* amorphous Ge10Si53Se37: ML-DFT-r2SCAN (remark: a learned potential made the glass) static relative permittivity 10.7
* KBa2BSe4 (Pnma): ML-r2SCAN+rVV10 K0 30.7 GPa
* cobalt aluminide (110)/lithium gallate (010): ML-r2SCAN+rVV10 (remark: this method failed a lab check) reversible work per unit area to separate the interface into two free surfaces 1.54 J m⁻²
* GaTe (P63/mmc), N on Te's site: ML-DFT-HSE06 (remark: further charges may be stable) (0/-) acceptor level above the valence band 0.06 eV
* Sc2TaC2N (Amm2): ML-DFT-r2SCAN estimated VBM–CBM gap 0.00 eV
* (101) InBiS surface (Pnma): ML-r2SCAN+rVV10 ionisation energy 5.12 eV
* LaAl0.25Sc0.75O3/SrHf0.25Ti0.75O3 on PbSnO3(001): an ML model of a dielectric-dependent hybrid with spin–orbit coupling (remark: this method failed a lab check) CBM of SrHf0.25Ti0.75O3 relative to LaAl0.25Sc0.75O3 -2.49 eV
* Ti3O3N2 (Cm): ML-DFT-r2SCAN ΔEf -2.59 eV per atom
* amorphous 88.3ZrO2·7.3Nb2O5·4.5Ga2O3: ML-r2SCAN+rVV10 (remark: a learned potential made the glass) gravimetric density 5.41 g/cm^3
* bismuth vanadate (110) (C2/c) covered by SnF3(111) (Fm-3m), coincidence cell 4: ML-r2SCAN+rVV10 with HSE06 band edges VBM of SnF3 relative to BiVO4 -0.02 eV
* (310) C9H6O7Sr surface (Cm), from the bulk band edges: ML-DFT-HSE06 ionisation energy 6.86 eV
* Ba2Pt3AgGe4 (P-4m2): ML-DFT-r2SCAN plasma frequency ωp 4.20 eV
* NbO on c-BN(001): ML-DFT-r2SCAN specific interfacial energy 0.21 J m⁻²
* amorphous Ca0.9Si0.1O1.1 on top of gallium nitride: ML-r2SCAN with hybrid band edges (remark: a learned potential made the glass; this method failed a lab check) conduction band discontinuity (barrier for electrons) 1.40 eV
* germanium/GaAs1−xPx (x = 0.4375) heterojunction, coherently strained to (001)-oriented Al0.5625Ga0.4375P: ML-HSE06 with spin–orbit coupling (remark: this method failed a lab check) VBM of Ge relative to GaAs0.5625P0.4375 0.90 eV
* LaCuBi (P63/mmc), single Cu ↔ Bi site swap, charge: 0: ML-DFT-r2SCAN energy required to interchange two atoms on nearby lattice sites 2.48 eV